Rough figures, taken from calculations and perturbed at random.

The entry for vacancy-mediated vanadium diffusion on the aluminum sublattice in Al records the approximate r²SCAN binding energy between a solute atom and a vacancy (positive if favourable) as 0.08 eV.
The approximate r²SCAN number for the binding energy between a solute atom and a vacancy (positive if favourable) of diffusion of the Pd_Pt-Vac_Pt complex in Pt is about 0.02 eV.
[approximate r²SCAN] The binding energy between a solute atom and a vacancy (positive if favourable) for diffusion of the Ru_Ta-Vac_Ta complex in bcc Ta is 0.30 eV.
Within approximate r²SCAN, the binding energy between a solute atom and a vacancy (positive if favourable) for diffusion of the W_Al-Vac_Al complex in Al comes to 0.13 eV.
Result for diffusion of the Pt_Ti-Vac_Ti complex in hcp Ti, approximate r²SCAN level, binding energy between a solute atom and a vacancy (positive if favourable): about 0.14 eV.
The predicted binding energy between a solute atom and a vacancy (positive if favourable) for diffusion of the Pd_Ag-Vac_Ag complex in Ag, using approximate r²SCAN, is about -0.1 eV.
Going by approximate r²SCAN, the binding energy between a solute atom and a vacancy (positive if favourable) for Zn migration by the vacancy mechanism in W (Im-3m, bcc, on W's site, paired with a vacancy of W) should be about 0.31 eV.
In this work, the binding energy between a solute atom and a vacancy (positive if favourable) for diffusion of the Pd_Ni-Vac_Ni complex in Ni at the approximate r²SCAN level is about 0.15 eV.
If approximate r²SCAN is used for Pd migration by the vacancy mechanism in Ta (Im-3m, bcc, on Ta's site, paired with a vacancy of Ta), the resulting binding energy between a solute atom and a vacancy (positive if favourable) is about 0.3 eV.
With approximate r²SCAN, the binding energy between a solute atom and a vacancy (positive if favourable) for diffusion of the Cu_Ir-Vac_Ir complex in Ir is about -0.1 eV.
If you need the binding energy between a solute atom and a vacancy (positive if favourable) for diffusion of the Mg_Ti-Vac_Ti complex in hcp Ti, approximate r²SCAN gives about 0.09 eV.
For the binding energy between a solute atom and a vacancy (positive if favourable) of diffusion of the Al_Mo-Vac_Mo complex in Mo, approximate r²SCAN yields about 0.1 eV.
What does approximate r²SCAN give for the binding energy between a solute atom and a vacancy (positive if favourable) of diffusion of the Co_Ni-Vac_Ni complex in Ni? -0.1 eV.
Going by approximate r²SCAN, the binding energy between a solute atom and a vacancy (positive if favourable) for Ru migration by the vacancy mechanism in Au (Fm-3m, fcc, on Au's site, paired with a vacancy of Au) should be about 0.07 eV.
Question: For diffusion of the Ag_Au-Vac_Au complex in Au, what is the binding energy between a solute atom and a vacancy (positive if favourable) in approximate r²SCAN? Answer: 0.06 eV.
The approximate r²SCAN prediction for the binding energy between a solute atom and a vacancy (positive if favourable) of diffusion of the Si_Cu-Vac_Cu complex in Cu is about 0.19 eV.
With the approximate r²SCAN functional, the binding energy between a solute atom and a vacancy (positive if favourable) for diffusion of the Pt_Au-Vac_Au complex in Au works out to 0.00 eV.
The short answer is that the approximate r²SCAN binding energy between a solute atom and a vacancy (positive if favourable) for diffusion of the W_Au-Vac_Au complex in Au is about 0.09 eV.
